compound, method, remark, elastic modulus [GPa]
Co0.66B0.2Ni0.14 glass, ML-r²SCAN, a learned potential made the glass; the modulus is about 15% above a fully relaxed glass's, 170
Fe0.72Ni0.14P0.07Sc0.07 glass, ML-r²SCAN, a learned potential made the glass; the modulus is about 15% above a fully relaxed glass's, 130
amorphous La0.4Mg0.26Si0.18Nb0.16O1.62, ML-r2SCAN+rVV10, a learned potential made the glass, 87
amorphous Te0.75Sb0.14Ge0.11, ML-r2SCAN+rVV10, a learned potential made the glass, 21
amorphous Te0.41Sr0.32S0.27, ML-r2SCAN+rVV10, a learned potential made the glass, 29
amorphous Ta79Si21 oxide, ML-r2SCAN+rVV10, a learned potential made the glass, 84
"amorphous C-N-Si (25 at.% N and 22 at.% Si, balance C, ρ = 2.791 g/cm³)", ML-r2SCAN+rVV10, a learned potential made the glass, 279
Co0.71B0.26Ni0.03 glass, ML-r²SCAN, a learned potential made the glass; the modulus is about 15% above a fully relaxed glass's, 191
amorphous Si77Fe11P12 oxide, ML-r2SCAN+rVV10, a learned potential made the glass, 63
amorphous Ga0.46Ge0.39W0.15O1.92, ML-r2SCAN+rVV10, a learned potential made the glass, 59
amorphous Si0.55La0.36Sc0.09O1.78, ML-r2SCAN+rVV10, a learned potential made the glass, 77
amorphous Si44Ag8Se48, ML-r2SCAN+rVV10, a learned potential made the glass, 37
amorphous Ta0.47Zr0.28Ti0.25O2.23, ML-r2SCAN+rVV10, a learned potential made the glass, 108
amorphous Sb0.48Si0.32Se0.2, ML-r2SCAN+rVV10, a learned potential made the glass, 38
amorphous Al36Hf36Zr28 oxide, ML-r2SCAN+rVV10, a learned potential made the glass, 148
amorphous Si0.63K0.19B0.13Na0.05O1.57, ML-r2SCAN+rVV10, a learned potential made the glass, 39
amorphous Si0.87Ba0.13O1.87, ML-r2SCAN+rVV10, a learned potential made the glass, 59
amorphous Ta0.7Al0.18Nb0.12O2.32, ML-r2SCAN+rVV10, a learned potential made the glass, 90
amorphous Al0.46La0.35Ba0.19O1.41, ML-r2SCAN+rVV10, a learned potential made the glass, 76
amorphous Fe53B22Si25, ML-r²SCAN, a learned potential made the glass; the modulus is about 15% above a fully relaxed glass's, 195
amorphous C0.53H0.38Te0.09 (ρ = 1.927 g/cm³), ML-r2SCAN+rVV10, a learned potential made the glass, 95
amorphous C0.73F0.21Si0.06 (ρ = 1.977 g/cm³), ML-r2SCAN+rVV10, a learned potential made the glass, 139
amorphous Fe83Zr10Mo7, ML-r²SCAN, a learned potential made the glass; the modulus is about 15% above a fully relaxed glass's, 132
amorphous Ta0.48Se0.46Sn0.06, ML-r2SCAN+rVV10, a learned potential made the glass, 71